Task: estimate the ML-r2SCAN meta-GGA result for the (112) surface plane of Ca2BaSi2O7 (Cmcm) (from the bulk band edges).
Answer: ionization potential (IP) 5.86 eV

Task: estimate the ML-r²SCAN+D3 result for amorphous As24Si5Se53Te18 (remark: a learned potential made the glass).
Answer: formation energy per atom -0.04 eV atom⁻¹